Crystal  Space group  Theory  Bulk modulus [GPa]
cubic TaTiAlO6  I-43m  ML-PBEsol  212